YO2 (space group C2/c), at 300 K by ML-r2SCAN -> lattice thermal conductivity κ_L for 100 nm grains 10 W m⁻¹ K⁻¹
digallium trisulfide (Ga2S3) (space group R-3c), at 300 K by ML-r2SCAN -> lattice thermal conductivity κ_L for 100 nm grains 2.2 W m⁻¹ K⁻¹